A fitted model's guesses for possibly hypothetical materials (not first-principles results).

At the ML-r2SCAN level, Hf$_{3}$Mo on an amorphous ZrO$_{2}$ substrate (remark: a learned potential made the glass) shows a unrelaxed work of separation of 4.24 J/m².

According to ML-r2SCAN+rVV10, a R$\bar{3}$c Ga$_{2}$O$_{3}$(01$\bar{1}$2)/Pnma SnSe(100) junction (remark: this method failed a lab check) has a work of separation of 0.61 J/m².